Machine-learning estimates, not calculations

diamond (C), defect pair of vanadium in an interstitial position and O in an interstitial position by ML-estimated HSE06 => binding energy of the complex (energy cost of separating the pair) for O_i^2- + vanadium_i^+ -> (O_i-vanadium_i)^- 4.31 eV
4H-SiC, (O_Si–Be_Si) defect complex by ML-estimated HSE06 => binding energy of the complex (energy cost of separating the pair) for Be_Si^- + O_Si^2+ -> (Be_Si-O_Si)^+ 1.57 eV
w-AlN, (Sc_Al–Al_N) defect complex by ML-predicted HSE06 (remark: shallow levels aren't counted) => (5+/4+) CTL above the VBM 0.28 eV
alpha-Ge, defect pair of a vanadium substitutional and a Ru substitutional by estimated HSE06 => binding energy of the complex (energy cost of separating the pair) for Ru_Ge^0 + vanadium_Ge^- -> (Ru_Ge-vanadium_Ge)^- 0.72 eV
α-Al2O3, (Y_Al–Sr_Al) defect complex by estimated HSE06 => binding energy of the complex (energy cost of separating the pair) for Sr_Al^0 + Y_Al^0 -> (Sr_Al-Y_Al)^0 0.31 eV
Si-I, (Pt_Si–Ag_Si) defect complex by ML-estimated HSE06 => binding energy of the complex (energy cost of separating the pair) for Ag_Si^0 + Pt_Si^+ -> (Ag_Si-Pt_Si)^+ 1.46 eV
2H-WSe2 in P63/mmc, (H_i–Be_W) defect complex by ML-HSE06 (remark: shallow levels aren't counted) => (0/-) CTL below the CBM 1.33 eV
cubic In2O3 in Ia-3, diffusion of interstitial As, bixbyite, q = +1 by ML-r2SCAN => migration barrier 1.14 eV